Learned estimates of DFT results for possibly hypothetical materials (not first-principles results).

[ML-r²SCAN+rVV10] orthorhombic Cs2NaPS4 (Fddd, no. 70): effective mass of electrons = 1.00 m0
[ML-r²SCAN] monoclinic InNb3(PO4)6 (Pc, no. 7): effective mass of electrons = 7.9 m0
[ML-r²SCAN+rVV10] orthorhombic Ba2ZrOSe3 (Immm, no. 71): effective mass of electrons = 0.36 m0
[ML-r²SCAN+rVV10] orthorhombic C5H9N2O8Ac (C222_1, no. 20): effective mass of electrons = 7.8 m0
[ML-r²SCAN] orthorhombic Hg2Mg2O2(SO4)2·H2O (Pbcm, no. 57): effective mass of electrons = 0.59 m0
[ML-r²SCAN+rVV10] tetragonal CsNdTe4 (P4/nbm, no. 125): effective mass of electrons = 0.53 m0
[ML-r²SCAN] trigonal TbAgSe2 (P321, no. 150): effective mass of electrons = 0.59 m0
[ML-r²SCAN+rVV10] orthorhombic FeCo2Bi12S21 (Cmc2_1, no. 36): effective mass of electrons = 4.3 m0
[ML-r²SCAN] Ca2RuO4 (Pbca): effective mass of electrons = 7.4 m0
[ML-r²SCAN+U] monoclinic ScCr3Fe2O8 (Cm, no. 8): effective mass of electrons = 4.7 m0
[ML-r²SCAN] orthorhombic LiCuUO3 (Cmcm, no. 63): effective mass of electrons = 2.55 m0
[ML-r²SCAN+U] Sr3Ti4CrH8O16 (Pm): effective mass of electrons = 5.2 m0
[ML-r²SCAN] Sr2B5O9Br (Pnn2): effective mass of electrons = 0.57 m0
[ML-r²SCAN+U] Al4Ni7Ag4PdF32 (Cmmm): effective mass of electrons = 18.8 m0
[ML-r²SCAN+U] Bi2CoCrO6 (C2/m): effective mass of electrons = 1.20 m0
[ML-r²SCAN] LuNiP (F-43m): effective mass of electrons = 0.72 m0